CrSi [P213], (100) surface by ML-RPBE → carbon adsorption energy calculated with the RPBE functional 2.1 eV
CaZr<sub>6</sub>C<sub>2</sub> (calcium zirconium carbide) [P-3m1, No. 164], (01-16) face by ML-r2SCAN → ΔE_H<sub>2</sub>O* (r2SCAN) -1.3 eV